| Crystal | Symmetry | Theory | Estimated energy gap [eV] |
|---|---|---|---|
| NiWO4 | P-1 | ML-HSE06 | 4.19 |